Calculated results with some random noise added

approximate HSE06 gives the Ga_{Hf}-N_{O} associate in HfO4Zr in Pc, monoclinic (an ordered alloy) a transition level above valence band (+2/+1) of 2.25 eV.
approximate HSE06 predicts that Sn on Si's site next to interstitial Li in α-quartz SiO2 in P3221 has a binding energy (positive if they attract) (between neutral defects) of 2.91 eV.
approximate HSE06 gives the Al_{Ti}-F_{O} associate in anatase O2Ti in I41/amd, tetragonal (remark: the host may rearrange around Al_Ti(+1)) a binding energy (positive if they attract) (Fermi level at the host's own trapped hole's level) of 0.24 eV.
approximate HSE06 gives the Cd_{Ga}-Fe_{Ga} associate in GaN a binding energy (positive if they attract) (Cd_Ga(0) + Fe_Ga(0) → Cd_Ga–Fe_Ga(0)) of 0.35 eV.
approximate HSE06 gives the Ge_{Si}-V_{N} associate in beta-N4Si3 a binding energy (positive if they attract) (between neutral defects) of 1.64 eV.
approximate HSE06 gives Al on Hf's site next to Y on Hf's site in HfO2 in Pca21 (remark: the host may rearrange around Al_Hf–Y_Hf(+2); the host may rearrange around Al_Hf–Y_Hf(+1)) a transition level above valence band (+2/+1) of 0.97 eV.
approximate HSE06 gives the N_{O}-Si_{Zr} associate in monoclinic O2Zr a transition level below conduction band (+3/+2) of 3.18 eV.
approximate HSE06 predicts that the N_{O}-Na_{Mg} associate in MgO (remark: N_O–Na_Mg(+4) may not be converged) has a transition level above valence band (+4/+3) of 0.11 eV.
approximate HSE06 gives the N_{P}-V_{P} associate in InP a binding energy (positive if they attract) (between neutral defects) of -0.39 eV.
approximate HSE06 gives the F_{O}-Si_{Sc} associate in cubic O3Sc2 in Ia-3, cubic a binding energy (positive if they attract) (between neutral defects) of 1.6 eV.
approximate HSE06 gives the Hf_{La}-Si_{La} associate in hexagonal La2O3 (remark: the host may rearrange around Hf_La–Si_La(0)) a binding energy (positive if they attract) (Hf_La(+1) + Si_La(-1) → Hf_La–Si_La(0)) of 0.63 eV.
approximate r2SCAN predicts that Sn diffusing interstitially in CaF2 in Fm-3m, cubic (fluorite-type, q = 0) (remark: r2SCAN's barrier changed by -0.34 eV from the smaller supercell to the larger, so it may not be converged in the cell's size) has a migration barrier (in all three dimensions) of 1.17 eV.
approximate HSE06 gives the Ca_{Al}-V_{N} associate in AlN a transition level below conduction band (+1/0) of 3.98 eV.
approximate r2SCAN gives He diffusing interstitially in O4SiZr in I41/amd, tetragonal (zircon-type, q = 0) a migration barrier (along [0 0 1]) of 0.14 eV.
approximate HSE06 predicts that the As_{Si}-C_{i} associate in 4H-CSi has a binding energy (positive if they attract) (As_Si(+1) + C_i(-1) → As_Si–C_i(0)) of 0.52 eV.
approximate HSE06 gives Mn diffusing interstitially in GaP (q = +2, unpaired electrons: 5) a migration barrier (in all three dimensions) of 0.88 eV.